A fitted model's guesses (not calculations).

ML-HSE06 + spin-orbit coupling gives InAs/In0.375Al0.625Sb on GaSb(001) (remark: this method failed a lab check) a hole barrier from the first layer into the second of -0.5 eV.

ML-r2SCAN with hybrid band edges predicts that a-Pr$_{0.9}$Si$_{0.1}$O$_{1.55}$/monolayer WS$_2$ (remark: a learned potential made the glass; this method failed a lab check; 4f levels left out) has an electron barrier of 3.3 eV.

ML-r2SCAN with HSE06 band edges gives GdB$_2$ deposited on H-terminated diamond (111) (remark: this method failed a lab check; 4f levels left out) an electron barrier of 3.8 eV.

ML-r2SCAN+rVV10 gives CaCl$_2$·H$_2$O (Pnma) a hole mass of 2.3 m_e.

ML-r2SCAN predicts that the (110) face of Sc$_2$BS (P4/nmm) has a work function of 3.3 eV.

ML-r2SCAN+rVV10 with HSE06 band edges gives Pnma Sb$_2$Se$_3$ (100)/P$\bar{3}$m1 Pr$_2$O$_3$ (01$\bar{1}$1), coincidence cell 2 (remark: 4f levels left out) a valence offset (film less substrate) of 1.4 eV.

ML-r2SCAN predicts that Ti and La on each other's sites in Ga$_4$Ti$_2$La (I4/mmm) (charge: 0) has an energy to exchange two nearby atoms of 1.6 eV.

ML-r2SCAN+rVV10 gives Mo$_4$MnCoNiB$_7$N$_7$As$_2$S$_6$Cl$_6$ (P3) a predicted band gap of 0.4 eV.

ML-r2SCAN+rVV10 predicts that a Cu (111)/CaF$_2$ (110) (fluorite type) stack (remark: this method failed a lab check) has a work of separation of 0.5 J/m².

ML-r2SCAN+rVV10 gives GaSnTh$_2$ (R3m) a formation energy of -0.6 eV per atom.

ML-r2SCAN+rVV10 gives V$_3$Zr$_3$Ac$_3$Te$_2$S$_4$O$_{34}$ (P2$_1$/c) a predicted band gap of 2.4 eV.

ML-r2SCAN gives Mo$_3$NiV$_7$Nb$_2$ (Fdd2) a plasma frequency of 3.3 eV.